Every entry in this file is a machine-learned estimate of what the listed functional would return, not a calculated or measured result. Some random noise has been added.

For the overall binding energy for the vacancy-dopant cluster Al3BeV in diamond-cubic Ge (Fd-3m) (remark: all defects neutral), the ML-HSE value is 2.1 eV.
When Sc on Si's site next to interstitial Pt in diamond cubic Si (Fd-3m) is treated with ML-HSE, the binding energy (positive if they attract) (between neutral defects) is 3.0 eV.
If you need the binding energy (positive if they attract) (between neutral defects) for the Pt_Ge-Nb_Ge associate in zincblende SiGe (F-43m, ordered arrangement of the alloy atoms), ML-HSE gives about 1.8 eV.
For a system consisting of a single Zn interstitial bound to a vacant site bordered by three C in substitutional positions in α-germanium (remark: all defects neutral), the ML-HSE interstitial-to-cluster binding energy is 4.8 eV.
Our ML-HSE estimate of the binding energy (positive if they attract) (between neutral defects) for substitutional beryllium complexed with the boron interstitial in Ge is 2.0 eV.
For the trap binding energy (last interstitial only, all species neutral, positive if trapped) for an interstitial F atom trapped by a vacancy decorated with one Se on adjacent substitutional sites in Si, the ML-HSE value is 2.8 eV.
For the F<sub>Si</sub>–Au<sub>i</sub> pair in Si, we find the ML-HSE binding energy (positive if they attract) (between neutral defects) to be 3.2 eV.
The ML-HSE E_bind for neutral pair from neutral constituents (positive means attraction) for the N(Si)–Sn(Si) center in Si (elemental silicon) is 1.1 eV.
ML-HSE puts the trap binding energy (last interstitial only, all species neutral, positive if trapped) for a dopant-vacancy complex of composition Zn3V in α-Ge with interstitial Cl attached at about 4.5 eV.
Checked the ML-HSE pair binding energy (positive means attraction) for neutral pair from neutral constituents for Mn on Ge's site next to interstitial Zr in diamond-cubic Ge (Fd-3m) and got about 2.8 eV.
The table lists the ML-HSE association energy (neutral defects, positive = bound) for Sb on Ge's site next to interstitial W in zinc-blende SiGe (F-43m, an ordered alloy) as 0.1 eV.
What does ML-HSE give for the binding energy for neutral defects (isolated defects minus complex) of Li on Si's site next to interstitial Cr in diamond cubic Si (Fd-3m)? 2.59 eV.
The value we adopt for the ML-HSE binding energy of the complex (positive = bound) for neutral defects of a Zn dopant on a Si site complexed with a La dopant on a Ge site (Zn_Si–La_Ge) in zinc-blende Si0.5Ge0.5 (an ordered alloy) is 1.7 eV.
